# A fitted model's guesses for real and hypothetical materials (not first-principles results)

1. Sr0.5Ba0.5ZrO3/AgTaO3, (001) orientation, at the in-plane lattice constant of KTaO3: an ML model of a dielectric-dependent hybrid + spin-orbit coupling (remark: this method failed a lab check) Ec(second layer) - Ec(first layer) -1.35 eV
2. cubic MoAuN3 (space group Pm-3m, #221): ML-DFT-r2SCAN elastic shear modulus 77 GPa